Formula & Symmetry & System & Method & Work function [eV] \\
\hline
Sc$_{4}$HfO (01$\bar{1}$2) & R$\bar{3}$m, rhombohedral & - & ML-r2SCAN meta-GGA & 3.3 \\
Th4OsCTe2 & R3m & (10-11) surface & ML-r2SCAN meta-GGA & 3.6 \\
Ba$_{2}$Pt$_{7}$ (0001) & R$\bar{3}$m, rhombohedral & - & ML-r2SCAN meta-GGA & 2.4 \\
Sr$_{3}$Co$_{2}$Si$_{2}$ (011) & Immm, orthorhombic & - & ML-r2SCAN meta-GGA & 2.5 \\
CoFePd2 & I4/mmm & (101) surface & ML-r2SCAN meta-GGA & 4.4 \\
Np$_{2}$Ta$_{2}$Be$_{3}$Ni$_{2}$Ir$_{3}$ (11$\bar{2}$6) & R$\bar{3}$m, rhombohedral & - & ML-r2SCAN meta-GGA & 3.8 \\
Sc2Rh3Si4 & Cmce & (100) surface & ML-r2SCAN meta-GGA & 4.3 \\
dihafnium nitride (10$\bar{1}$0) & P$\bar{3}$1m, trigonal & - & ML-r2SCAN meta-GGA & 3.2 \\
Zr$_{7}$Al$_{3}$Cu$_{11}$AgHg$_{14}$ (210) & P$\bar{4}$3m, cubic & - & ML-r2SCAN meta-GGA & 4.2 \\
IrCd$_{3}$Al$_{2}$ (01$\bar{1}$2) & P$\bar{3}$m1, trigonal & - & ML-r2SCAN meta-GGA & 4.3 \\
Sc$_{3}$CO$_{2}$ (150) & Immm, orthorhombic & - & ML-r2SCAN meta-GGA & 2.0 \\
Ce$_{4}$TeS$_{2}$ (20$\bar{2}$1) & P$\bar{6}$2m, hexagonal & - & ML-r2SCAN meta-GGA & 2.8 \\
Ca5AlSiSb & Ima2 & (210) surface & ML-r2SCAN meta-GGA & 2.9 \\
Cr$_{3}$GaN (210) & P$\bar{4}$m2, tetragonal & - & ML-r2SCAN+rVV10 & 4.2 \\
U$_{2}$Ga$_{3}$Si (010) & Cmmm, orthorhombic & - & ML-r2SCAN meta-GGA & 3.7 \\
Nb$_{4}$W$_{2}$Mo$_{3}$ (213) & I4/mmm, tetragonal & - & ML-r2SCAN meta-GGA & 3.9 \\